Surrogate-model predictions

cubic C(110) on top of rhombohedral BaTiF$_6$(01$\bar{1}$2); surrogate r2SCAN+rVV10; work of separation 0.4 J/m²
cubic NdSe(100) on top of tetragonal TmOI(001); surrogate r2SCAN+rVV10 (remark: this method failed a lab check: work of separation); work of separation 0.6 J/m²
orthorhombic V$_6$Si$_5$(110) on top of rhombohedral SnSb$_2$Te$_4$(0001); surrogate r2SCAN+rVV10 (remark: this method failed a lab check: work of separation); work of separation 1.7 J/m²
R32 Ni3S2(10-11) on Cmcm ScGe(001); surrogate r2SCAN+rVV10; work of separation 1.6 J/m²